- amorphous Ge27As20Sb22Te14Se17: ML-r2SCAN+D3 (remark: a learned potential made the glass) formation energy 0.02 eV/atom
- Cs2PbF4 (I4/mmm), (100) surface: ML-r2SCAN surface energy 0.10 J/m²
- ErAs in contact with InAlP2(001): ML-r2SCAN interface energy 0.33 J/m²
- TiGe2 (11-21) (P6_222, no. 180): ML-RPBE adsorption energy of O by RPBE -1.33 eV
- Tl solute in Cu at 600 K: ML-r2SCAN free energy of segregation to grain boundaries -0.74 eV
- HfP3 (Im-3, no. 204): ML-r2SCAN predicted band gap 0.00 eV
- C12H8Ag2FeN8 (P-1, no. 2): ML-r2SCAN mean lattice thermal conductivity with one isotope of each element at 300 K by the Boltzmann equation in r2SCAN 1.08 W/(m K)
- BaCa(CO3)2 (P2_1/m, no. 11), substitutional N on the O site: ML-r2SCAN with HSE06 band edges (remark: further charges may be stable) transition level above valence band (0/-1) 2.69 eV
- TiSe2/monolayer WS2 contact: ML-r2SCAN+rVV10 unrelaxed work of separation 0.28 J/m²
- amorphous (Ga2O3)0.67(B2O3)0.26(In2O3)0.07: ML-r2SCAN+rVV10 (remark: a learned potential made the glass) formation energy -2.12 eV/atom
- trigonal La2O3(0001)/tetragonal CdSnP2(101) junction: ML-r2SCAN+rVV10 with HSE06 band edges valence offset (film less substrate) -1.99 eV
- Na10Zn3Cd2As5H5 (P-1): ML-HSE06 predicted band gap 1.70 eV
- YRhSi (Pnma, no. 62): ML-r2SCAN plasma frequency 3.04 eV
- Sr solute in Pd at 800 K: ML-r2SCAN free energy of segregation to grain boundaries -1.01 eV
- vasilite (Pd16S7), S vacancy migration, path: the easiest: ML-r2SCAN on a learned potential's paths migration barrier 0.91 eV
- SrPdF6 (R-3, no. 148), neutral Sr vacancy defect, under strontium-rich conditions: ML-r2SCAN formation energy 14.04 eV
- BiNbO4 (C2/c, no. 15), O vacancy migration, ion charge: -2, path: the easiest: ML-r2SCAN on a learned potential's paths migration barrier 0.63 eV
- Hf4V2Cu5Ni5 (R-3m, no. 166): ML-r2SCAN predicted band gap 0.00 eV
- amorphous Si0.6Al0.31Y0.09O1.47N0.22: ML-r2SCAN (remark: a learned potential made the glass) formation energy -2.77 eV/atom
- amorphous Mo59Ni19Co17P5: ML-r2SCAN (remark: a learned potential made the glass) formation energy 0.16 eV/atom
- bilayer Mn2Ga2S5: ML-r2SCAN+rVV10 (remark: this method failed a lab check) work of separation 0.273 J/m²
- V9CON7 (I4/m, no. 87): ML-r2SCAN formation energy -1.27 eV per atom
- amorphous (ZrO2)0.471(HfO2)0.46(Nb2O5)0.07: ML-r2SCAN (remark: a learned potential made the glass) static dielectric constant 21.9
- interface of β-(AlxGa1−x)2O3 (x = 0.375) with β-(AlxGa1−x)2O3 (x = 0.625), strained to β-Ga2O3 (−201): an ML model of a dielectric-dependent hybrid with spin–orbit coupling (remark: this method failed a lab check) electron barrier from the first layer into the second 0.45 eV